{"compound": "SiO2/HfO2 (amorphous, oxide dipole layer with Ag/Tm = 50/50)", "method": "ML-r²SCAN", "remark": "a learned potential made the glass; this method failed a lab check; the HfO2 is largely crystalline", "gate threshold voltage shift [V]": -0.814}
{"compound": "SiO2/HfO2 (amorphous, oxide dipole layer with Sc/Mg = 75/25)", "method": "ML-r²SCAN", "remark": "a learned potential made the glass; this method failed a lab check; the HfO2 is largely crystalline", "gate threshold voltage shift [V]": -0.185}
{"compound": "SiO2/HfO2 (amorphous, oxide dipole layer with Pm/V = 75/25)", "method": "ML-r²SCAN", "remark": "a learned potential made the glass; this method failed a lab check; the HfO2 is largely crystalline", "gate threshold voltage shift [V]": -0.419}
{"compound": "SiO2/HfO2 (amorphous, oxide dipole layer with Dy/Pa = 50/50)", "method": "ML-r²SCAN", "remark": "a learned potential made the glass; this method failed a lab check; the HfO2 is largely crystalline", "gate threshold voltage shift [V]": -0.183}
{"compound": "amorphous SiO2/HfO2 with an oxide layer of 75% B and 25% Te", "method": "ML-r²SCAN", "remark": "a learned potential made the glass; this method failed a lab check; the HfO2 is largely crystalline", "gate threshold voltage shift [V]": -0.567}
{"compound": "amorphous SiO2/HfO2 with an oxide layer of 75% P and 25% V", "method": "ML-r²SCAN", "remark": "a learned potential made the glass; this method failed a lab check; the HfO2 is largely crystalline", "gate threshold voltage shift [V]": -0.457}
{"compound": "SiO2/HfO2 (amorphous, oxide dipole layer with Gd/W = 50/50)", "method": "ML-r²SCAN", "remark": "a learned potential made the glass; this method failed a lab check; the HfO2 is largely crystalline", "gate threshold voltage shift [V]": -0.251}
{"compound": "SiO2/HfO2 (amorphous, oxide dipole layer with Ce/Li = 50/50)", "method": "ML-r²SCAN", "remark": "a learned potential made the glass; this method failed a lab check; the HfO2 is largely crystalline", "gate threshold voltage shift [V]": -0.726}
{"compound": "SiO2/HfO2 (amorphous, oxide dipole layer with Sc/Te = 50/50)", "method": "ML-r²SCAN", "remark": "a learned potential made the glass; this method failed a lab check; the HfO2 is largely crystalline", "gate threshold voltage shift [V]": -0.478}
{"compound": "amorphous SiO2/HfO2 with an oxide layer of 75% Po and 25% Mn", "method": "ML-r²SCAN", "remark": "a learned potential made the glass; this method failed a lab check; the HfO2 is largely crystalline", "gate threshold voltage shift [V]": -0.825}
{"compound": "SiO2/HfO2 (amorphous, oxide dipole layer with Al/Ge = 75/25)", "method": "ML-r²SCAN", "remark": "a learned potential made the glass; this method failed a lab check; the HfO2 is largely crystalline", "gate threshold voltage shift [V]": 0.176}
{"compound": "SiO2/HfO2 (amorphous, oxide dipole layer with Ce/Gd = 75/25)", "method": "ML-r²SCAN", "remark": "a learned potential made the glass; this method failed a lab check; the HfO2 is largely crystalline", "gate threshold voltage shift [V]": -0.478}